Cs2Li3I5 (space group C2/m) by ML-r2SCAN+rVV10 → effective mass of holes 1.70 m_e
C38H28N2O8 (space group P-1) by ML-r2SCAN+rVV10 → effective mass of holes 8.7 m_e
Sr5Co5Br8Cl12 (space group C2) by ML-r2SCAN+U+rVV10 → effective mass of holes 8.7 m_e
C16H12FeO2Se (space group P-1) by ML-r2SCAN+rVV10 → effective mass of holes 22.0 m_e
Ba2ZrPoO6 (space group Fm-3m) by ML-r²SCAN → effective mass of holes 0.59 m_e
PbNi30MnO32 (space group P4/mmm) by ML-r2SCAN+U → effective mass of holes 3.5 m_e
NaLiRuF6 (space group Pmma) by ML-r²SCAN → effective mass of holes 22.6 m_e
Na2Nd2O7 (space group P-4m2) by ML-r2SCAN+U → effective mass of holes 3.6 m_e
cadmium tetrabromoaluminate (CdAl2Br8) (space group Pc) by ML-r2SCAN+rVV10 → effective mass of holes 6.5 m_e
Rb11Ca3Tl11Pb2Br36 (space group P2_1) by ML-r2SCAN+rVV10 → effective mass of holes 2.83 m_e
CsErCdSe2S (space group Cc) by ML-r2SCAN+rVV10 → effective mass of holes 0.90 m_e
KNaPa2Bi2Cl12 (space group P-1) by ML-r2SCAN+U → effective mass of holes 15.4 m_e
Cu2CdO4 (space group I4_1/a) by ML-r²SCAN → effective mass of holes 4.2 m_e
CsMnCl2F (space group P4/mmm) by ML-r2SCAN+U → effective mass of holes 4.1 m_e
LaTa2NbN6 (space group P21/c) by ML-r²SCAN → effective mass of holes 1.07 m_e
Tl2CuHgCl6 (space group C2/m) by ML-r2SCAN+rVV10 → effective mass of holes 3.18 m_e
Sr2MgAsP (space group Cmc21) by ML-r2SCAN+rVV10 → effective mass of holes 0.73 m_e
Cs4Rb3MgP13 (space group Cm) by ML-r2SCAN+rVV10 → effective mass of holes 4.9 m_e
Ca2Y5Ge2SbO16 (space group P2_1/m) by ML-r²SCAN → effective mass of holes 3.7 m_e
MgMnScS4 (space group C2/c) by an ML model of a calculation of effective masses (r2SCAN on HSE06's structure, without spin-orbit coupling) → ⟨m_h*⟩ 1.58 m_e
BH3NClF2 (space group P21) by ML-r2SCAN+rVV10 → effective mass of holes 6.2 m_e
Cu23MnO24 (space group R3) by ML-r2SCAN+U → effective mass of holes 4.8 m_e
magnesium molybdate (MgMoO4) (space group Cmcm) by ML-r2SCAN+U → effective mass of holes 2.50 m_e
thorite (thorium orthosilicate) by an ML model of a calculation of effective masses (r2SCAN on HSE06's structure, without spin-orbit coupling) → ⟨m_h*⟩ 2.11 m_e